# Predictions of a model fitted to DFT for known or invented materials (not simulated directly)

crystal  space group  system  functional  remark  result
Sr2PrAlTe5  Cmc21  -  ML-DFT-HSE06  4f levels left out  predicted band gap E_g 1.61 eV
calciotantite (CaTa4O11)  -  -  ML-r²SCAN+rVV10  -  predicted band gap E_g 4.08 eV
In2TeSe2  C2/m  (010) facet  ML-DFT-r2SCAN  -  E_surf 0.26 J m-2
CaSn3MoSe6  Fmm2  -  ML-r²SCAN+rVV10  -  B_0 44.0 GPa
Zr3Ti6Bi3O22  Pn-3  -  ML-DFT-r2SCAN  -  enthalpy of formation -2.95 eV atom⁻¹
AlN(0001) covered by PdSn  -  -  ML-DFT-r2SCAN  -  specific interfacial energy 2.18 J m-2
Cmcm TiSi2(001) on I-42d CuBSe2(101)  -  -  ML-r²SCAN+rVV10 with HSE06 band edges  this method failed a lab check  n-type barrier height 1.63 eV
PtAl4Ge5  P-4m2  (111) facet  ML-DFT-r2SCAN  -  E_surf 0.95 J m-2